Machine-learning estimates, not calculations

Calculations on the C_Hf-K_i pair in polar orthorhombic HfO2 with ML-estimated HSE06 yield a complex binding energy, C_Hf(-2) + K_i(+1) → C_Hf–K_i(-1) of 1.59 eV. Calculations on a single N atom replacing C and substitutional Sb on the C site on neighbouring sites in 4H-SiC with ML-HSE06 (remark: shallow levels aren't counted) yield a E(+1/0) − E_VBM of 2.76 eV.